Approximate values: calculated results with some random noise added.

Approximate HSE06 binding energy (positive if they attract) (C_O(0) + Ga_i(+3) → C_O–Ga_i(+3)) for the C-Ga pair (C_{O}–Gaᵢ) in monoclinic gallium oxide: about 0.57 eV.
The binding energy (positive if they attract) (Fermi level at the valence band's top) that approximate HSE06 assigns to the F-N pair (F_{O}–N_{O}) in rutile germanium dioxide (P4₂/mnm, #136) (remark: F_O–N_O(+6) may not be converged; the host may rearrange around F_O–N_O(+6); N_O(+5) can rearrange into a lower defect; N_O(+5) may not be converged; the host may rearrange around N_O(+5)) is -1.03 eV.
Applied to the N-H pair (N_{O}–Hᵢ) in alpha-quartz germanium dioxide, approximate PBE0 gives the binding energy (positive if they attract) (N_O(+1) + H_i(+1) → N_O–H_i(+2)) as about -0.32 eV.
Within the approximate PBE0 approximation, the binding energy (positive if they attract) (O_N(+1) + v_N(0) → O_N–v_N(+1)) for the O-vacancy pair (O_{N}–V_{N}) in aluminum nitride takes the value 0.5 eV.
[approximate r2SCAN] The binding energy (positive if they attract) (N_Se(-1) + v_Se(0) → N_Se–v_Se(-1)) for the N-vacancy pair (N_{Se}–V_{Se}) in 2H-tungsten diselenide is -0.25 eV.
The approximate PBE0 binding energy (positive if they attract) (Hf_Zr(0) + N_O(-1) → Hf_Zr–N_O(-1)) for the Hf-N pair (Hf_{Zr}–N_{O}) in monoclinic zirconia (P2₁/c, #14) is about 0.08 eV.
At the approximate HSE06 level, the binding energy (positive if they attract) (Fermi level at the valence band's top) for the Ca-Ge pair (Ca_{Al}–Ge_{Al}) in α-alumina (R3̄c, #167) is 0.10 eV.
The approximate HSE06 data give the binding energy (positive if they attract) (Hf_Zr(0) + v_O(-1) → Hf_Zr–v_O(-1)) for the Hf-vacancy pair (Hf_{Zr}–V_{O}) in monoclinic zirconia as -0.13 eV.
At the approximate r2SCAN level, the binding energy (positive if they attract) (Cl_O(+1) + F_O(-1) → Cl_O–F_O(0)) for the Cl-F pair (Cl_{O}–F_{O}) in alpha-alumina (R3̄c, #167) is 1.5 eV.
Going by approximate r2SCAN, the binding energy (positive if they attract) (N_O(0) + H_i(+1) → N_O–H_i(+1)) for the N-H pair (N_{O}–Hᵢ) in argutite (germanium dioxide) should be 0.06 eV.
What does approximate PBE0 give for the binding energy (positive if they attract) (In_Hf(-1) + Mg_Hf(+1) → In_Hf–Mg_Hf(0)) of the In-Mg pair (In_{Hf}–Mg_{Hf}) in monoclinic hafnium oxide (P2₁/c, #14) (remark: the host may rearrange around In_Hf–Mg_Hf(0); the host may rearrange around Mg_Hf(+1))? about 0.83 eV.
The approximate HSE06 result for the binding energy (positive if they attract) (Mg_Si(-2) + K_i(+1) → Mg_Si–K_i(-1)) of the Mg-K pair (Mg_{Si}–Kᵢ) in α-quartz silica is about 2.4 eV.
Property: binding energy (positive if they attract) (S_O(+4) + O_i(0) → S_O–O_i(+4)); system: the S-O pair (S_{O}–Oᵢ) in beta-gallium oxide (C2/m, #12) (remark: S_O–O_i(+4) can rearrange into a lower defect; S_O–O_i(+4) may not be converged; the host may rearrange around S_O–O_i(+4); S_O(+4) may not be converged; the host may rearrange around S_O(+4)); approximate PBE0 value: about 1.35 eV.
The approximate HSE06 data give the binding energy (positive if they attract) (Fermi level at the valence band's top) for the N-O pair (N_{C}–O_{C}) in zinc-blende silicon carbide as -0.6 eV.
